Machine-learning estimates, not calculations

| Crystal | Method | Remark | Work of separation [J/m²] |
|---|---|---|---|
| cubic ScPt(110) with a hexagonal Re(0001) overlayer | ML-predicted r2SCAN+rVV10 | - | 3.46 |
| Rh(001) on Mo-ended Mo3Si(110) (A15 structure) | ML-predicted r2SCAN+rVV10 | this method has passed no lab check, and failed one on pairs that react | 5.58 |
| Pm-3m Ca3PN(110) on Pna21 BeSiN2(010) | ML-predicted r2SCAN+rVV10 | - | 1.08 |
| cubic Mo3Ge(110) with a hexagonal NbN(10-10) overlayer | ML-predicted r2SCAN+rVV10 | - | 3.53 |
| P6/mmm YGa2(0001) on P-6m2 LiPd(0001) | ML-predicted r2SCAN+rVV10 | - | 3.4 |
| orthorhombic TlAgTe(100) with an orthorhombic ScGe2(001) overlayer | ML-predicted r2SCAN+rVV10 | this method failed a lab check: work of separation | 0.82 |
| P63/mmc Hf(0001) on Fm-3m LaTe(100) | ML-predicted r2SCAN+rVV10 | - | 1.78 |
| rhombohedral Al2O3(0001) with a hexagonal TaSi2(0001) overlayer | ML-predicted r2SCAN+rVV10 | this method failed a lab check: work of separation | 1.71 |
| cubic CaF2(111) with a cubic MgAu(110) overlayer | ML-predicted r2SCAN+rVV10 | this method failed a lab check: work of separation | 0.66 |
| monoclinic Pd7Se2(001) with an orthorhombic Y3Ge5(001) overlayer | ML-predicted r2SCAN+rVV10 | - | 2.76 |
| Fm-3m MnS(100) on Fd-3m Ca2Nb2O7(110) | ML-predicted r2SCAN+rVV10 | - | 0.86 |
| Pa-3 PdAs2(111) on R-3m KErTe2(0001) | ML-predicted r2SCAN+rVV10 | this method failed a lab check: work of separation | 0.54 |